Crystal	Functional	Remark	Effective work function [eV]
crystalline TiNbN2/amorphous ZrO2 stack	ML-r²SCAN	a learned potential made the glass; this method failed a lab check	3.67
crystalline Ga3Ta/amorphous ZrO2 stack	ML-r²SCAN	a learned potential made the glass; this method failed a lab check	3.94
crystalline Mo3ZrN4/amorphous Al2O3 stack	ML-r²SCAN	a learned potential made the glass; this method failed a lab check	3.43
FeRu/amorphous SiO2 stack	ML-r²SCAN	a learned potential made the glass; this method failed a lab check	4.38
crystalline Hf3TaN4/amorphous SiO2 stack	ML-r²SCAN	a learned potential made the glass; this method failed a lab check	4.79
W3In/amorphous ZrO2 stack	ML-r²SCAN	a learned potential made the glass; this method failed a lab check	4.10
crystalline W3Sr/amorphous SiO2 stack	ML-r²SCAN	a learned potential made the glass; this method failed a lab check	3.06
crystalline ZrW/amorphous ZrO2 stack	ML-r²SCAN	a learned potential made the glass; this method failed a lab check	3.64
crystalline Sc3Ti/amorphous ZrO2 stack	ML-r²SCAN	a learned potential made the glass; this method failed a lab check	3.49
largely disordered Tl/amorphous HfO2 stack	ML-r²SCAN	a learned potential made the glass; this method failed a lab check	3.89
MnBe on amorphous SiO2	ML-r²SCAN	a learned potential made the glass; this method failed a lab check	4.03
V3Si/amorphous SiO2 stack	ML-r²SCAN	a learned potential made the glass; this method failed a lab check	4.10
crystalline Ti3HfN4 on amorphous Al2O3	ML-r²SCAN	a learned potential made the glass; this method failed a lab check	3.27
largely disordered Sc3Ni on amorphous HfO2	ML-r²SCAN	a learned potential made the glass; this method failed a lab check	3.41
crystalline V3HfN4/amorphous Al2O3 stack, with 4.5 O/nm² at the interface	ML-r²SCAN	a learned potential made the glass; this method failed a lab check	5.29
crystalline Be/amorphous ZrO2 stack	ML-r²SCAN	a learned potential made the glass; this method failed a lab check	3.92
MoV on amorphous HfO2 with 2 O/nm² between them	ML-r²SCAN	a learned potential made the glass; this method failed a lab check	3.95
Cr3Lu on amorphous HfO2	ML-r²SCAN	a learned potential made the glass; this method failed a lab check	3.46
Cr3Mo/amorphous HfO2 stack	ML-r²SCAN	a learned potential made the glass; this method failed a lab check	3.89
CdBe on amorphous HfO2	ML-r²SCAN	a learned potential made the glass; this method failed a lab check	3.52
CrMn on amorphous HfSiO4	ML-r²SCAN	a learned potential made the glass; this method failed a lab check	4.29
largely disordered Zr3Cu/amorphous Al2O3 stack, with 7 O/nm² at the interface	ML-r²SCAN	a learned potential made the glass; this method failed a lab check	3.52
In3Zr/amorphous HfO2 stack	ML-r²SCAN	a learned potential made the glass; this method failed a lab check	3.87
Be3Co on amorphous Al2O3 with 7 O/nm² between them	ML-r²SCAN	a learned potential made the glass; this method failed a lab check	3.88